Surrogate-model predictions

P4/mmm PdHg(101) on top of Fm-3m NiSi2(111) by surrogate r2SCAN+rVV10 -> interfacial work of separation 2.2 J m-2
CoAl(110)/CuAl2-type Ni2B(112) by surrogate r2SCAN+rVV10 (remark: this method has passed no lab check, and failed one on pairs that react) -> interfacial work of separation 3.97 J m-2